compound; space group; case; theory; remark; result
P63/mmc SrIn2P2(10-10) on Fd-3m Si(110); -; -; ML-r2SCAN+rVV10; this method failed a lab check; work of separation 1.31 J/m²
single-layer WSe2 in contact with Ni (111); -; -; ML-r2SCAN+rVV10; -; unrelaxed work of separation 1.07 J/m²
Ca4O19P6; P-1; -; ML-TASK; -; estimated band gap 7.67 eV
As2GeOSi; P21; -; ML-r2SCAN; -; electronic permittivity 7.68
In0.25Ga0.75As/AlAs0.9375P0.0625 heterostructure on a (001) Si0.72Ge0.28 substrate; -; -; ML-HSE06 + spin-orbit coupling; this method failed a lab check; electron barrier from the first layer into the second 0.14 eV
bilayer Ta3SiTe6; -; -; ML-r2SCAN+rVV10; this method failed a lab check; work of separation 0.362 J/m²
FeRhZr6; Cmmm; -; ML-r2SCAN; -; shear modulus 37.7 GPa
Na4Se4Sn; Pnma; -; ML-r2SCAN+rVV10; -; electron effective mass 0.34 electron masses
BeSeO4; I-4; (121) surface; an ML model of the study of adsorption in HSE06 (starting from r2SCAN's structures); -; adsorption energy of H2O by HSE06 -1.12 eV
AlC16Nb15; Im-3m; -; ML-r2SCAN; -; formation energy -0.56 eV per atom
ordered SrZr0.5Ti0.5O3; Fm-3m; vacancy on the oxygen sublattice; ML-HSE06; further charges may be stable; transition level above valence band (+1/0) 3.93 eV
F15YZr3; P-1; -; ML-r2SCAN; without LO-TO splitting; highest zone-center phonon 648 cm⁻¹
orthorhombic Na3AgO2 (001) with an orthorhombic YCuS2 (100) overlayer; -; -; ML-r2SCAN+rVV10; this method failed a lab check; work of separation 0.94 J/m²
In0.125Ga0.875As/ZnS0.375Se0.625 heterostructure on a (110) GaAs substrate; -; -; ML-HSE06 + spin-orbit coupling; this method failed a lab check; electron barrier from the first layer into the second 0.13 eV
Zr2VAlN; P4/mmm; (110) surface; ML-r2SCAN; -; surface energy 2.06 J/m²
hexagonal Ho (10-11)/stannite Ag2ZnSnS4 (001) interface; -; -; ML-r2SCAN+rVV10 with HSE06 band edges; "this method failed a lab check; 4f levels left out"; electron barrier 0.39 eV
GaW31(311) surface; Fm-3m; -; ML-r2SCAN; -; surface energy 3.70 J/m²
C19H15NO4; P-1; -; ML-r2SCAN+rVV10; -; electron effective mass 8.3 electron masses
BrCd2Ge2PS2; P21; -; ML-r2SCANh; -; formation energy -0.49 eV per atom
potassium tungstate (K2WO4); Pbam; 300 K; ML-r2SCAN; -; isotopically pure lattice thermal conductivity 1.68 W/(m K)
amorphous Si61Al21Ti18 oxynitride with 33% N; -; -; an ML model of a learned potential; -; density 2.84 g/cm³
GaMgRh2(111) surface; P4/mmm; -; ML-r2SCAN; -; work function 4.44 eV
Ba2ClP; Pna21; -; ML-r2SCAN+rVV10; -; estimated band gap 1.48 eV
Ru(0001) on YF3(111) (β-YF3 structure); -; -; ML-r2SCAN+rVV10 with HSE06 band edges; -; electron barrier 4.17 eV